Estimates for ideal, clean interfaces

Task: estimate the ML-r²SCAN+rVV10 result for Ga(010) bonded to Pt-ended delafossite-type PtCoO2(0001) (remark: this method has passed no lab check, and failed one on pairs that react).
Answer: ideal work of separation 4.54 J/m2

Q: What does ML-r²SCAN+rVV10 give for a trigonal PtSe2(0001)/FeB-type ZrGe(110) stack?
A: The ideal work of separation is 0.9 J/m2.

Q: What does ML-r²SCAN+rVV10 give for a hexagonal SrPd5(0001)/rhombohedral Al2O3(0001) stack (remark: this method failed a lab check: work of separation)?
A: The ideal work of separation is 1.69 J/m2.

Q: What does ML-r²SCAN+rVV10 give for R-3m NaN3(01-12) on P4/nmm LiOH(001)?
A: The ideal work of separation is 0.24 J/m2.

Q: What does ML-r²SCAN+rVV10 give for a tetragonal Ta2Se(001)/α-V3S(110) stack?
A: The ideal work of separation is 1.27 J/m2.

Task: estimate the ML-r²SCAN+rVV10 result for a cubic Fe4N(110)/α-CdP2(100) stack (remark: this method failed a lab check: work of separation).
Answer: ideal work of separation 1.85 J/m2

Q: What does ML-r²SCAN+rVV10 give for an orthorhombic Ti9Se2(100)/cubic TaC(100) stack?
A: The ideal work of separation is 3.68 J/m2.

Q: What does ML-r²SCAN+rVV10 give for a fcc Pt(100)/orthorhombic Bi2SiO5(100) stack (remark: this method failed a lab check: work of separation)?
A: The ideal work of separation is 1.91 J/m2.

Task: estimate the ML-r²SCAN+rVV10 result for Rh(111) bonded to Sr-ended cubic perovskite-type SrMoO3(001) (remark: this method has passed no lab check, and failed one on pairs that react).
Answer: ideal work of separation 1.59 J/m2

Q: What does ML-r²SCAN+rVV10 give for Ba(110) bonded to scheelite-type CaMoO4(001) (remark: this method failed a lab check: a work of adhesion's change between two substrates)?
A: The ideal work of separation is 0.99 J/m2.

Q: What does ML-r²SCAN+rVV10 give for a NaTl-type LiGa(111)/tetragonal Bi2O2Se(101) stack (remark: this method failed a lab check: work of separation)?
A: The ideal work of separation is 1.28 J/m2.

Q: What does ML-r²SCAN+rVV10 give for an orthorhombic SrBi2Ta2O9(100)/cubic CoAl2O4(100) stack?
A: The ideal work of separation is 3.77 J/m2.